Output of a DFT surrogate for real and hypothetical materials (not first-principles results):

Co3Mo2Cu (space group P4/mmm) was studied in ML-DFT (r2SCAN), where its bulk modulus −V(∂P/∂V) equals 199 GPa.
Within ML-r2SCAN+rVV10, C2H6ClTlSe (space group P-1) is found to have a bulk modulus −V(∂P/∂V) of 10 GPa.
PdRh2La4 (space group I-42d) was studied in ML-DFT (r2SCAN), where its bulk modulus −V(∂P/∂V) equals 59 GPa.
Ga2CeO4Br (space group Pbca) was studied in ML-r2SCAN+U, where its bulk modulus −V(∂P/∂V) equals 86 GPa.
CaNi3Te2 (space group P2) was studied in ML-DFT (r2SCAN), where its bulk modulus −V(∂P/∂V) equals 73 GPa.
Within ML-r2SCAN+rVV10, Ag3Al10Sc5Te8S16 (space group F-43m) is found to have a bulk modulus −V(∂P/∂V) of 60 GPa.
MgCrPb3S5 (space group P4/nbm) was studied in ML-r2SCAN+rVV10, where its bulk modulus −V(∂P/∂V) equals 55 GPa.
Within ML-DFT (r2SCAN), Cr2LiTe4 (space group Imma) is found to have a bulk modulus −V(∂P/∂V) of 43 GPa.